Machine-learning estimates, not calculations

diamond-cubic Ge (space group Fd-3m), vanadium (V, which isn't a vacancy) on Ge's site next to interstitial O by estimated HSE06 -> E_bind (> 0 is attractive) for (vanadium_Ge-O_i)⁺¹ from vanadium_Ge⁺¹ + O_i⁰ 0.65 eV
α-quartz SiO2, interstitial Cr next to interstitial Li by surrogate HSE06 -> energy lowering upon pairing, Cr_i(+2) + Li_i(+1) → Cr_i–Li_i(+3) -1.65 eV
wurtzite ZnO, Ba at a Zn site next to substitutional K on the Zn sublattice by ML-estimated HSE06 -> defect-pair binding energy for Ba_Zn(0) + K_Zn(-1) → Ba_Zn–K_Zn(-1) 0.15 eV
zinc-blende CdTe (space group F-43m), Be_Cd substitution next to Se on the Te site by estimated HSE06 -> defect-pair binding energy for Be_Cd(0) + Se_Te(0) → Be_Cd–Se_Te(0) -0.08 eV
4H-SiC, gold substituting for carbon next to phosphorus in place of one carbon atom by ML-HSE06 -> defect-pair binding energy for Au_C(-2) + P_C(+1) → Au_C–P_C(-1) 0.85 eV
β-Ga2O3 (space group C2/m), Mo on Ga's site next to interstitial Cl by surrogate HSE06 -> binding energy (positive if they attract) (Mo_Ga(+1) + Cl_i(+1) → Mo_Ga–Cl_i(+2)) 0.01 eV
zinc-blende ZnS, nearest-neighbour pair of a single W atom replacing Zn and one Na atom in an interstitial position by ML-estimated HSE06 -> binding energy (positive if they attract) (between neutral defects) 1.11 eV
alpha-SnO (space group P4/nmm), Ti at a Sn site beside a Si atom occupying a Sn site by surrogate HSE06 -> complex binding energy, Si_Sn(0) + Ti_Sn(0) → Si_Sn–Ti_Sn(0) 0 eV